- AuCsBr4 (space group P21/c), calculated at 300 K: ML-r2SCAN+rVV10 κL (isotopically pure) 0.305 W m-1 K-1
- Hf2MnCaSe6 (space group C222), temperature: 300: ML-r²SCAN isotropic average of the lattice thermal conductivity tensor at 300 K without isotopic disorder (phonon Boltzmann equation, r2SCAN meta-GGA) 1.63 W m-1 K-1
- Cs2TeO4 (space group Pnma), calculated at 300 K: ML-r²SCAN κL (isotopically pure) 0.50 W m-1 K-1
- ZrPbBa2O6 (space group Fm-3m), calculated at 300 K: ML-r²SCAN κL (isotopically pure) 4.4 W m-1 K-1
- PtZnS2 (space group P-4m2), temperature: 300: ML-r2SCAN+rVV10 isotropic average of the lattice thermal conductivity tensor at 300 K without isotopic disorder (phonon Boltzmann equation, r2SCAN meta-GGA) 33 W m-1 K-1
- CoKO (space group I4/mmm), calculated at 300 K: ML-r²SCAN κL (isotopically pure) 3.3 W m-1 K-1
- Ga16Cd2Mg3Ca3O32 (space group C2/c), calculated at 300 K: ML-r²SCAN κL (isotopically pure) 4.2 W m-1 K-1
- ScRb3S3 (space group P21/c), calculated at 300 K: ML-r2SCAN+rVV10 κL (isotopically pure) 0.47 W m-1 K-1
- V2BeMgCa2Te6 (space group Cm), calculated at 300 K: ML-r2SCAN+rVV10 κL (isotopically pure) 1.76 W m-1 K-1
- NdSeCl (space group P4/nmm), calculated at 300 K: ML-r2SCAN+rVV10 κL (isotopically pure) 4.1 W m-1 K-1
- GaFeCa2O6 (space group P21/c), calculated at 300 K: ML-r2SCAN+U κL (isotopically pure) 5.9 W m-1 K-1
- Na2C2O4 (space group P21/c), at 300 K: ML-r²SCAN κL (isotopically pure) 1.72 W m-1 K-1
- C14H13N3O7 (space group P-1), calculated at 300 K: ML-r²SCAN κL (isotopically pure) 1.41 W m-1 K-1
- PdAgSbS3 (space group P212121): ML-r2SCAN+rVV10 isotropic average of the lattice thermal conductivity tensor at 300 K without isotopic disorder (phonon Boltzmann equation, r2SCAN meta-GGA) 0.98 W m-1 K-1
- C11H11NO6 (space group P-1), calculated at 300 K: ML-r²SCAN κL (isotopically pure) 1.47 W m-1 K-1
- ZnScAsS (space group R-3m), calculated at 300 K: ML-r²SCAN κL (isotopically pure) 4.3 W m-1 K-1
- Nb2CaSr3O9 (space group P21/c), temperature: 300: ML-r²SCAN isotropic average of the lattice thermal conductivity tensor at 300 K without isotopic disorder (phonon Boltzmann equation, r2SCAN meta-GGA) 1.94 W m-1 K-1
- Cu2CdSiS4 (space group Pmn21): ML-r²SCAN isotropic average of the lattice thermal conductivity tensor at 300 K without isotopic disorder (phonon Boltzmann equation, r2SCAN meta-GGA) 3.9 W m-1 K-1
- Be3La2B6O15 (space group Cc), calculated at 300 K: ML-r2SCAN+rVV10 κL (isotopically pure) 6.9 W m-1 K-1
- Zn5OS4 (space group R3m): ML-r2SCAN+rVV10 isotropic average of the lattice thermal conductivity tensor at 300 K without isotopic disorder (phonon Boltzmann equation, r2SCAN meta-GGA) 17.3 W m-1 K-1
- SnIF (space group Pmn21), at 300 K: ML-r²SCAN κL (isotopically pure) 0.86 W m-1 K-1
- Al2LuZnAs3Se (space group Pm), temperature: 300: ML-r²SCAN isotropic average of the lattice thermal conductivity tensor at 300 K without isotopic disorder (phonon Boltzmann equation, r2SCAN meta-GGA) 6.5 W m-1 K-1
- Ca2Ba2Sb2S (space group I4/mmm), temperature: 300: ML-r2SCAN+rVV10 isotropic average of the lattice thermal conductivity tensor at 300 K without isotopic disorder (phonon Boltzmann equation, r2SCAN meta-GGA) 2.23 W m-1 K-1
- C6H4KNO3 (space group P21/c), at 300 K: ML-r²SCAN κL (isotopically pure) 1.07 W m-1 K-1
- Ga2Os5Si6 (space group I4122), temperature: 300: ML-r2SCAN+rVV10 isotropic average of the lattice thermal conductivity tensor at 300 K without isotopic disorder (phonon Boltzmann equation, r2SCAN meta-GGA) 6.4 W m-1 K-1
- BiTlTe2 (space group R-3m): ML-r²SCAN isotropic average of the lattice thermal conductivity tensor at 300 K without isotopic disorder (phonon Boltzmann equation, r2SCAN meta-GGA) 0.88 W m-1 K-1
- Y2BeSe4 (space group I-4), temperature: 300: ML-r2SCAN+rVV10 isotropic average of the lattice thermal conductivity tensor at 300 K without isotopic disorder (phonon Boltzmann equation, r2SCAN meta-GGA) 1.72 W m-1 K-1
- Ba4GeTeS4 (space group Pm-3m): ML-r2SCAN+rVV10 isotropic average of the lattice thermal conductivity tensor at 300 K without isotopic disorder (phonon Boltzmann equation, r2SCAN meta-GGA) 1.56 W m-1 K-1
- InAs2Se6 (space group P31), calculated at 300 K: ML-r²SCAN κL (isotopically pure) 0.67 W m-1 K-1
- LiTlZnS2 (space group I-4m2), at 300 K: ML-r2SCAN+rVV10 κL (isotopically pure) 0.99 W m-1 K-1
- Si3As4 (space group I-42m), calculated at 300 K: ML-r²SCAN κL (isotopically pure) 21.0 W m-1 K-1
- Tl5Fe3O12 (space group P1), temperature: 300: ML-r²SCAN isotropic average of the lattice thermal conductivity tensor at 300 K without isotopic disorder (phonon Boltzmann equation, r2SCAN meta-GGA) 2.46 W m-1 K-1